Machine-learned estimates follow: all values approximate what the named method would give, and none is a calculation or measurement. Some random noise has been added.

In this work, the segregation energy per dopant atom for GdSi₂ on Si(100) with substitutional nitrogen at the interface (remark: an idealized interface) at the estimated r²SCAN level is about -2.16 eV.
Estimated binding energy (positive if they attract) (between neutral defects) for a vacancy–Mg defect pair (Vac_{Ca}–Mg_{Ca}) in CaF2 (#225) (estimated HSE): 0.7 eV.
For the segregation energy (best interface site versus semiconductor bulk, negative values favour pile-up) for one chromium atom in an interstitial position in the interfacial region of amorphous Ta₀.₇Ga₀.₃O₂.₂/Si(100) (remark: an idealized interface; a learned potential made the glass), the estimated r²SCAN value is -0.6 eV.
For Y on Ga's site next to interstitial W in wurtzite GaN (P63mc), we find the estimated HSE binding energy (isolated defects minus complex) for neutral pair from neutral constituents to be 0.44 eV.
This section concerns the arsenic-zinc pair (As(N)–Zn(i)) in wurtzite gallium mononitride (P63mc), whose binding energy (positive if they attract) (between neutral defects) in estimated HSE is about 0.9 eV.
With estimated HSE, the binding energy for neutral pair from neutral constituents (isolated defects minus complex) for interstitial Mn complexed with a Pt substitutional on In in indium phosphide is 1.1 eV.
Estimated r²SCAN film-substrate work of separation (including relaxation, with the impurity remaining on the surface where it is more stable) for Ni(001) on MgO(001) (rock salt type) with 11.4 chromium atoms per square nanometre where the two meet (remark: not checked against measurements): 0.96 J/m².
Within estimated r²SCAN, the interfacial segregation energy (energy at the preferred interface site, taking the semiconductor interior as zero) for one antimony atom in place of a host Si atom in the interfacial region of HfGe/Si(110) (remark: an idealized interface) comes to -1.4 eV.
At the estimated HSE level, the binding energy (positive if they attract) (between neutral defects) for As on O's site next to Mn on Y's site in cubic Y2O3 (Ia-3) is about 2.2 eV.
We consider the (As_O + Hf_Al) complex in θ-Al2O3 (C2/m, No. 12), for which the estimated HSE association energy (positive means attraction) for neutral pair from neutral constituents is about 2.2 eV.
In this work, the work of adhesion (energy per area to part the interface into relaxed surfaces, leaving the impurity where the energy is lower) for an interface holding phosphorus at a coverage of 1.00 ML between Ag(001) and WSi₂(001) (molybdenum disilicide type) (remark: this method has passed no lab check, and failed one on pairs that react) at the estimated r2SCAN+rVV10 level is 1.1 J/m².
The segregation energy (minimum dopant energy over interface sites minus its energy within the semiconductor) that estimated r²SCAN assigns to substitutional zinc where Zr₂Si (relaxed from COD 2310931) meets Ge(100) (remark: an idealized interface) is about -1.14 eV.
Evaluating the interfacial segregation energy (energy at the preferred interface site, taking the semiconductor interior as zero) for a substitutional selenium atom at the junction of PdCu₃ and SiGe(110) (remark: an idealized interface) with estimated r²SCAN gives -2.0 eV.
Property: pairing energy (neutral pair from neutral constituents, positive means attraction); system: a substitutional vanadium impurity paired with Ru at an interstitial site in elemental silicon (Si); estimated HSE value: about 1.2 eV.
